Predictions of a model fitted to DFT for known or invented materials (not first-principles results).

cubic MgCoRhSi [No. 216] | ML-r2SCAN meta-GGA | absorption cross section per unit volume of a small sphere in water from 700 to 1350 nm: 5.5 μm²/μm³
orthorhombic SiGe₆P₂Pd₆Pt₁₂ [No. 71] | ML-r2SCAN meta-GGA | absorption cross section per unit volume of a small sphere in water from 700 to 1350 nm: 4.4 μm²/μm³
orthorhombic MgAg₅Bi [No. 69] | ML-r2SCAN meta-GGA | absorption cross section per unit volume of a small sphere in water from 700 to 1350 nm: 3.2 μm²/μm³
rhombohedral Ti₅Au₂Si₃ [No. 166] | ML-r2SCAN meta-GGA | absorption cross section per unit volume of a small sphere in water from 700 to 1350 nm: 5.6 μm²/μm³
hexagonal Hf₄C₂PtP [No. 187] | ML-r2SCAN meta-GGA | absorption cross section per unit volume of a small sphere in water from 700 to 1350 nm: 6.4 μm²/μm³
La2Pd3PtSi4 [P-4m2] | ML-r2SCAN meta-GGA | absorption cross section per unit volume of a small sphere in water from 700 to 1350 nm: 7.2 μm²/μm³
tetragonal PdNi₄Ga₃ [No. 123] | ML-r2SCAN meta-GGA | absorption cross section per unit volume of a small sphere in water from 700 to 1350 nm: 4.9 μm²/μm³
monoclinic Mn₃BeB₁₆ [No. 10] | ML-r2SCAN meta-GGA | absorption cross section per unit volume of a small sphere in water from 700 to 1350 nm: 4.1 μm²/μm³
tetragonal PtPdCuMg [No. 119] | ML-r2SCAN meta-GGA | absorption cross section per unit volume of a small sphere in water from 700 to 1350 nm: 5.1 μm²/μm³
tetragonal Pt₆CuIn [No. 123] | ML-r2SCAN meta-GGA | absorption cross section per unit volume of a small sphere in water from 700 to 1350 nm: 3.7 μm²/μm³
La2IrMgGa6 [R-3m] | ML-r2SCAN meta-GGA | absorption cross section per unit volume of a small sphere in water from 700 to 1350 nm: 4.3 μm²/μm³
cubic Ti₁₃AsIrW₃ [No. 229] | ML-r2SCAN meta-GGA | absorption cross section per unit volume of a small sphere in water from 700 to 1350 nm: 4.4 μm²/μm³